Estimated by a model fitted to DFT

wurtzite ZnO (space group P63mc), B on Zn's site next to interstitial Zn | estimated DFT-HSE06 | binding energy E_b for Fermi level in the middle of the gap (positive = bound): -0.15 eV
β-Si3N4 (space group P63/m), interstitial Mn next to interstitial Na | ML-estimated DFT-HSE06 | binding energy E_b for Fermi level in the middle of the gap (positive = bound): 0.21 eV
wurtzite GaN, Sn_Ga–F_i pair | ML-DFT-HSE06 | binding energy E_b for Fermi level in the middle of the gap (positive = bound): 0.62 eV
monoclinic HfO2 (space group P21/c), Re on Hf's site next to Y on Hf's site | ML-predicted DFT-HSE06 | binding energy E_b for Re_Hf^{+3} + Y_Hf^{-1} -> (Re_Hf-Y_Hf)^{+2} (positive = bound): 0.76 eV
α-quartz GeO2, Cl_i–N_i pair | ML-DFT-HSE06 | binding energy E_b for Cl_i^{+1} + N_i^{+1} -> (Cl_i-N_i)^{+2} (positive = bound): 0.18 eV
monoclinic Ga2O3, As_Ga–Zn_Ga pair | estimated DFT-HSE06 | binding energy E_b for As_Ga^{0} + Zn_Ga^{-1} -> (As_Ga-Zn_Ga)^{-1} (positive = bound): 0.1 eV
monoclinic ZrO2 (space group P21/c), Ba on Zr's site next to Mg on Zr's site | estimated DFT-HSE06 | binding energy E_b for Ba_Zr^{-2} + Mg_Zr^{-2} -> (Ba_Zr-Mg_Zr)^{-4} (positive = bound): -0.26 eV
zinc blende InP, V_In–Fe_i pair | ML-estimated DFT-HSE06 | binding energy E_b for V_In^{-3} + Fe_i^{+1} -> (V_In-Fe_i)^{-2} (positive = bound): 1.91 eV
4H-SiC, complex formed by P on the C site and the vanadium interstitial | surrogate DFT-HSE06 | binding energy E_b for P_C^{+1} + vanadium_i^{-1} -> (P_C-vanadium_i)^{0} (positive = bound): 0.8 eV
diamond cubic Si (space group #227), Au_Si–Au_Si pair | ML-DFT-HSE06 | binding energy E_b for neutral pair from neutral constituents (positive = bound): 1.57 eV
zinc-blende GaAs (space group F-43m), interstitial F next to interstitial Fe | estimated DFT-HSE06 | binding energy E_b for F_i^{0} + Fe_i^{+1} -> (F_i-Fe_i)^{+1} (positive = bound): 0.5 eV
2H-WS2 (space group #194), Ca_W–N_S pair | ML-predicted DFT-HSE06 | binding energy E_b for Fermi level at the valence band maximum (positive = bound): 0.77 eV
bixbyite In2O3 (space group Ia-3), interstitial Co next to interstitial H | ML-estimated DFT-HSE06 | binding energy E_b for neutral pair from neutral constituents (positive = bound): -0.18 eV
α-Al2O3 (space group R-3c), Fe on Al's site next to interstitial Cr | ML-predicted DFT-HSE06 | binding energy E_b for Fe_Al^{0} + Cr_i^{+2} -> (Fe_Al-Cr_i)^{+2} (positive = bound): 0.41 eV
α-quartz SiO2 (space group #154), Li_Si–Na_i pair | surrogate DFT-HSE06 | binding energy E_b for neutral pair from neutral constituents (positive = bound): 7.51 eV
2H-MoS2, B_Mo–F_S pair | ML-predicted DFT-HSE06 | binding energy E_b for Fermi level at the valence band maximum (positive = bound): 1.13 eV
C (space group #227), As_C–Li_C pair | ML-DFT-HSE06 | binding energy E_b for neutral pair from neutral constituents (positive = bound): 7.29 eV
h-BN, Cl_N–Nb_B pair | ML-DFT-HSE06 | binding energy E_b for neutral pair from neutral constituents (positive = bound): 2.81 eV
zinc blende AlAs, La_Al–H_i pair | ML-DFT-HSE06 | binding energy E_b for La_Al^{0} + H_i^{-1} -> (La_Al-H_i)^{-1} (positive = bound): 0.27 eV
2H-WSe2, Nb_W–Ni_i pair | surrogate DFT-HSE06 | binding energy E_b for Nb_W^{-1} + Ni_i^{0} -> (Nb_W-Ni_i)^{-1} (positive = bound): 0.08 eV